Approximate values: calculated results with some random noise added.

Note on vacancy-mediated vanadium diffusion on the Ni sublattice in fcc nickel: vacancy formation energy E<sub>f</sub> with approximate r2SCAN is about 1.62 eV.
Approximate r2SCAN predicts the vacancy formation energy E<sub>f</sub> for vacancy-mediated Re diffusion on the Ni sublattice in fcc nickel to be about 2.0 eV.
The short answer is that the approximate r2SCAN vacancy formation energy E<sub>f</sub> for Pt migration by the vacancy mechanism in Ag (Fm-3m, fcc, on Ag's site, paired with a vacancy of Ag) is 0.6 eV.
For a system consisting of vacancy-mediated W diffusion on the Pt sublattice in fcc platinum, the approximate r2SCAN vacancy formation energy E<sub>f</sub> is about 0.6 eV.
[approximate r2SCAN] The vacancy formation energy E<sub>f</sub> for vacancy-mediated vanadium diffusion on the Ru sublattice in hcp ruthenium metal is about 2.52 eV.
Within the approximate r2SCAN approximation, the vacancy formation energy E<sub>f</sub> for vacancy-mediated Sn diffusion on the Mo sublattice in bcc molybdenum takes the value 2.9 eV.
For vacancy-mediated Mn diffusion on the W sublattice in bcc wolfram, the vacancy formation energy E<sub>f</sub> expected from approximate r2SCAN is 3.5 eV.
[approximate r2SCAN] The vacancy formation energy E<sub>f</sub> for vacancy-mediated Cu diffusion on the Ta sublattice in bcc tantalum metal is 3.2 eV.
Based on approximate r2SCAN, the vacancy formation energy E<sub>f</sub> for Re migration by the vacancy mechanism in Ag (Fm-3m, fcc, on Ag's site, paired with a vacancy of Ag) (remark: The lowest form has the vacancy as far from the guest as the definition allows, so they may repel, and be kept together only by the definition) is estimated at about 1.07 eV.
Q: What is the approximate r2SCAN vacancy formation energy E<sub>f</sub> for vacancy-mediated Mo diffusion on the Nb sublattice in bcc niobium metal? A: 2.6 eV.
